Surrogate-model predictions

fcc silver, vacancy-mediated Ta diffusion on the Ag sublattice; ML-r²SCAN; migration barrier: 0.7 eV
rutile tin dioxide, Ga at the Sn position paired with Na at the Sn position (Ga$_{Sn}$–Na$_{Sn}$); estimated HSE06; association energy (Ga$_{Sn}$ (q = -1) + Na$_{Sn}$ (q = -1) -> (Ga$_{Sn}$–Na$_{Sn}$) (q = -2), positive if bound): 0.47 eV
wurtzite gallium nitride, Cu$_{i}$ migration, q=+2; ML-r²SCAN; migration barrier: 0.89 eV
4H-silicon carbide, Ti$_{i}$ migration, q=+1; ML-estimated HSE06; migration barrier: 2.97 eV
beta-silicon nitride (P6$_3$/m), As at the Si position paired with S at the N position (As$_{Si}$–S$_{N}$); surrogate HSE06 (remark: shallow levels aren't counted); (0/2+) transition level above the valence band: 2.25 eV
tetragonal zirconia, vacancy-mediated C diffusion on the O sublattice, q=0; surrogate HSE06; migration barrier: 2.24 eV
ferroelectric orthorhombic hafnium oxide, Ag at the Hf position paired with Na at the Hf position (Ag$_{Hf}$–Na$_{Hf}$); ML-HSE06 (remark: shallow levels aren't counted); (6−/5−) transition level above the valence band: 2.57 eV
HZO (Pc), K at the Hf position paired with Sc at the Hf position (K$_{Hf}$–Sc$_{Hf}$), modeled as an ordered alloy; ML-estimated HSE06; association energy (neutral pair from neutral constituents, positive if bound): 1.01 eV
zinc blende gallium arsenide (F$\bar{4}$3m), S at the As position paired with a Li interstitial (S$_{As}$–Li$_{i}$); estimated HSE06 (remark: shallow levels aren't counted); (0/2+) transition level below the conduction band: 0.21 eV
ZB indium phosphide, As at the In position paired with C at the P position (As$_{In}$–C$_{P}$); ML-HSE06; association energy (As$_{In}$ (q = +1) + C$_{P}$ (q = -1) -> (As$_{In}$–C$_{P}$) (q = 0), positive if bound): 0.58 eV
θ-alumina (C2/m), Hf at the Al position paired with Te at the O position (Hf$_{Al}$–Te$_{O}$); estimated HSE06 (remark: shallow levels aren't counted); (2+/3+) triple donor level above the valence band: 1 eV
diamond-cubic germanium (Fd$\bar{3}$m), Al at a substitutional site paired with In at a substitutional site (Al$_{Ge}$–In$_{Ge}$); estimated HSE06; association energy (neutral pair from neutral constituents, positive if bound): -0.12 eV
wurtzite zinc oxide (P6$_3$mc), Fe at the Zn position paired with In at the Zn position (Fe$_{Zn}$–In$_{Zn}$); ML-HSE06; association energy (Fe$_{Zn}$ (q = 0) + In$_{Zn}$ (q = +1) -> (Fe$_{Zn}$–In$_{Zn}$) (q = +1), positive if bound): 0.08 eV
2H-aluminum nitride, Sc at the Al position paired with Zr at the Al position (Sc$_{Al}$–Zr$_{Al}$); ML-HSE06; association energy (Sc$_{Al}$ (q = 0) + Zr$_{Al}$ (q = -1) -> (Sc$_{Al}$–Zr$_{Al}$) (q = -1), positive if bound): 0.58 eV
bixbyite indium oxide (Ia$\bar{3}$), O-site vacancy paired with a K interstitial (V$_{O}$–K$_{i}$); ML-predicted HSE06; association energy (neutral pair from neutral constituents, positive if bound): -0.03 eV
α-SnO (P4/nmm), Al on Sn's site next to Sc on Sn's site; ML-HSE06; association energy (neutral pair from neutral constituents, positive if bound): 0.65 eV